# Neural-network predictions for materials that may not exist (not first-principles results)

| Formula | Symmetry | System | Method | Remark | Result |
|---|---|---|---|---|---|
| amorphous SiO2/HfO2 with an oxide layer of 75% W and 25% Eu | - | - | ML-DFT-r2SCAN | a learned potential made the glass; this method failed a lab check; the HfO2 is largely crystalline | gate threshold voltage shift -0.247 V |
| NiAu2F8 | P21/c | F vacancy | ML-r2SCAN with HSE06 band edges | further charges may be stable | transition level ε(0/-) measured from the VBM 3.70 eV |
| tetragonal Ti4Mg8Ni3 | I4/mmm | - | ML-r2SCAN, quasi-harmonic to first order | - | average linear CTE at 300 K (r2SCAN) 14.4 10⁻⁶/K |
| Ta2Ga5Ni2Pt9 | C2/c | - | ML-DFT-r2SCAN | - | ΔH_f -0.62 eV/atom |
| amorphous silicon strontium titanium oxide (Sr/(Si+Sr+Ti) = 0.31, Ti/(Si+Sr+Ti) = 0.03) | - | - | ML-DFT-r2SCAN | a learned potential made the glass | form. energy -3.07 eV/atom |
| tetragonal Pt5SiBi | P4/mmm | - | ML-DFT-r2SCAN | - | bare plasma frequency ω_pl 3.84 eV |
| Ir(111)/SnS monolayer | - | - | ML-r2SCAN+rVV10 with HSE06 band edges | this method failed a lab check | n-type Schottky barrier 0.96 eV |
| hexagonal Sr5(AsO4)3Br | P6_3/m | - | ML-DFT-r2SCAN | - | bulk modulus B 68 GPa |